Surrogate-model predictions

With ML-estimated HSE06, we obtain for substitutional hafnium on the indium sublattice next to a nickel interstitial in c-In2O3 (remark: shallow levels aren't counted) a thermodynamic charge transition level (+3/+2) from the valence band of 1.69 eV. With ML-predicted HSE06, we obtain for a single Nb atom replacing Mo paired with substitutional Ca on the Mo site at nearest-neighbour distance in bulk 2H-MoS2 a binding energy for all-neutral constituents of 0.41 eV. Calculations on Al on C's site next to Zn on C's site in diamond (C) with ML-HSE06 yield a binding energy (Fermi level at the conduction band's bottom) of -2.86 eV. Calculations on a missing Si atom beside substitutional Mg on the Si sublattice in ZrSiO4 (space group I41/amd) with ML-estimated HSE06 yield a complex binding energy, Mg_Si(-2) + v_Si(-4) → Mg_Si–v_Si(-6) of -2.01 eV. Calculations on a vacancy on the N sublattice paired with the Na_Si substitutional defect at nearest-neighbour distance in orthorhombic Si2N2O with ML-predicted HSE06 yield a pair binding energy at total charge -2 of 4.62 eV. With ML-HSE06, we obtain for the Ca-on-Si substitution as a nearest neighbour of N substituting for O in α-quartz SiO2 (space group P3221) (remark: shallow levels aren't counted) a ε(+1/0) − E_V of 2.38 eV. Calculations on Fe on Al's site next to Zr on Al's site in α-Al2O3 with ML-HSE06 yield an association energy for Fe_Al(0) + Zr_Al(+1) → Fe_Al–Zr_Al(+1) of 0.19 eV. Calculations on the Be-on-In substitution in the first coordination shell of the V_Ga defect in crystalline InGaZnO4, with Ga and Zn ordered in rows with ML-estimated HSE06 (remark: shallow levels aren't counted) yield a -1/-3 thermodynamic level below the CBM of 1.05 eV. Calculations on a complex of Nb on the Si site and interstitial Si in silicon with ML-estimated HSE06 yield a binding energy of the neutral pair of 1.42 eV. With ML-estimated HSE06, we obtain for substitutional Ge on the B sublattice beside a B_N substitution in h-BN (space group P63/mmc) (remark: shallow levels aren't counted) a thermodynamic charge transition level (0/-1) from the valence band of 3.13 eV. With ML-HSE06, we obtain for the Cu_W-V_W complex in bulk 2H-WSe2 a binding energy (positive if they attract) (between neutral defects) of 1.44 eV. Calculations on Ge atom at an interstitial site in the -2 charge state in YF3 (orthorhombic) with estimated r2SCAN yield a migration barrier of 0.99 eV.